ML estimates for real and hypothetical materials (not simulated directly).

Ca on Ge's site in Ca12Bi7AlGe12O48 (R-3) was studied in ML-r2SCAN with HSE06 band edges (remark: further charges may be stable), where its (0/-) thermodynamic transition level above the valence band edge equals 0.72 eV.
amorphous boron phosphorus bismuth oxide (B$_{0.57}$P$_{0.25}$Bi$_{0.18}$O$_{1.75}$) was studied in ML-r2SCAN+rVV10 (remark: a learned potential made the glass), where its formation energy per atom equals -2.25 eV atom⁻¹.
Within ML-r2SCAN+rVV10, tetragonal As1 Li2 Rb1 S4 (I4̄2m) is found to have an effective mass of holes of 1.76 m_e.
Within ML-DFT (r2SCAN), orthorhombic Ca$_{2}$Au$_{4}$AlSi$_{3}$ (#44) is found to have a plasma frequency of 5.19 eV.
Within ML-DFT (r2SCAN), the (100) surface plane of cubic Na$_{18}$Ti$_{8}$Ga$_{3}$H$_{25}$ (#225) is found to have an E$_{vac}$ − E$_{F}$ of 2.58 eV.
amorphous Al73Zr15Si12 oxide was studied in ML-r2SCAN with HSE06's shift (remark: a learned potential made the glass; this method failed a lab check), where its estimated Tauc bandgap E$_{g}$ equals 5.66 eV.
monoclinic Be$_{2}$MgSiTeSe$_{3}$ (#8) (evaluated at temperature T = 300 K) was studied in ML-DFT (r2SCAN), where its isotopically pure lattice thermal conductivity equals 16.2 W/(m·K).
Within ML-r2SCAN+rVV10 with HSE06 band edges, single-layer antimonene in contact with Co (0001) (remark: this method failed a lab check) is found to have an electron barrier height of 0.79 eV.
Within ML-DFT (r2SCAN), an amorphous SiO$_{2}$/HfO$_{2}$ gate stack with 75% Tc–25% In oxide dipole layer (remark: a learned potential made the glass; this method failed a lab check; the HfO2 is largely crystalline) is found to have a threshold-voltage change (ΔV$_{TH}$) of -0.183 V.
the a-SiO$_{2}$/a-HfO$_{2}$ interface with Dy–W oxide interlayer (cation ratio 50:50, total cation dose 3.6×10¹⁴ cm⁻²) was studied in ML-DFT (r2SCAN) (remark: a learned potential made the glass; this method failed a lab check; the HfO2 is largely crystalline), where its threshold-voltage change (ΔV$_{TH}$) equals -0.214 V.
Within ML-DFT (r2SCAN), an isolated Al solute atom in Nb is found to have a heat of solution ΔH$_{sol}$ from the pure element of -0.75 eV.
Within ML-r2SCAN+rVV10 with HSE06 band edges, a film of Pt$_{2}$Si (100) [I4/mmm] on BN (0001) [P6$_{3}$/mmc] (remark: this method failed a lab check) is found to have an electron barrier height of 3.48 eV.
Within ML-r2SCAN+rVV10, a-La-Mg-O (cation ratio La:Mg = 80:20) (remark: a learned potential made the glass) is found to have a formation energy per atom of -3.49 eV atom⁻¹.
Within ML-DFT (r2SCAN), BaAc2SiN (P4/mmm) is found to have a modulus of rigidity (G) of 35.7 GPa.
CrGeTe$_{3}$ (2L) was studied in ML-r2SCAN+rVV10 (remark: this method failed a lab check), where its W$_{sep}$ equals 0.286 J/m2.
a FeGe/3C-SiC (100) Schottky junction was studied in ML-DFT (r2SCAN), where its areal energy density of the interface equals 2.20 J/m2.